Output of a DFT surrogate for materials that may not exist (not first-principles results)

compound & space group & system & method & result \\
\hline
SrP$_8$ & P2$_1$/c & - & ML-r²SCAN & mean lattice thermal conductivity with one isotope of each element at 300 K by the Boltzmann equation in r2SCAN 2.4 W/(m K) \\
LaGaTeO$_6$ & P$\bar{3}$1c & - & ML-r²SCAN & mean lattice thermal conductivity with one isotope of each element at 300 K by the Boltzmann equation in r2SCAN 7 W/(m K) \\
RbLiP$_4$S$_6$ & P$\bar{1}$ & - & ML-r²SCAN & mean lattice thermal conductivity with one isotope of each element at 300 K by the Boltzmann equation in r2SCAN 0.6 W/(m K) \\
Mg$_2$AlGe$_2$P$_5$ & I$\bar{4}$ & - & ML-r2SCAN+rVV10 & mean lattice thermal conductivity with one isotope of each element at 300 K by the Boltzmann equation in r2SCAN 24 W/(m K) \\
CaCu$_2$O$_4$ & I4$_1$/a & - & ML-r2SCAN+rVV10 & mean lattice thermal conductivity with one isotope of each element at 300 K by the Boltzmann equation in r2SCAN 18 W/(m K) \\
ScAs3O9 & P21/m & - & ML-r²SCAN & mean lattice thermal conductivity with one isotope of each element at 300 K by the Boltzmann equation in r2SCAN 4 W/(m K) \\
Rb$_4$K$_2$SbAs & P$\bar{6}$m2 & - & ML-r2SCAN+rVV10 & mean lattice thermal conductivity with one isotope of each element at 300 K by the Boltzmann equation in r2SCAN 0.5 W/(m K) \\
In$_2$(SnN$_2$)$_3$ & R$\bar{3}$c & - & ML-r²SCAN & mean lattice thermal conductivity with one isotope of each element at 300 K by the Boltzmann equation in r2SCAN 16 W/(m K) \\
YAgOTe & P4/nmm & at 300 K & ML-r2SCAN+U & isotopically pure lattice thermal conductivity 1.6 W/(m K) \\
CaCdO$_2$ & P$\bar{3}$1c & at 300 K & ML-r²SCAN & isotopically pure lattice thermal conductivity 8 W/(m K) \\
Zr$_2$Si$_2$GePbO$_{12}$ & I$\bar{4}$2m & at 300 K & ML-r²SCAN & isotopically pure lattice thermal conductivity 8 W/(m K) \\
CsSnGeO$_3$ & P4cc & temperature: 300 & ML-r²SCAN & mean lattice thermal conductivity with one isotope of each element at 300 K by the Boltzmann equation in r2SCAN 1.4 W/(m K) \\